Output of a DFT surrogate for real and hypothetical materials (not first-principles results).

compound	symmetry	theory	ε$_{elec}$ from r2SCAN
BaLu$_2$Te$_4$	Pnma	ML-r2SCAN	7.63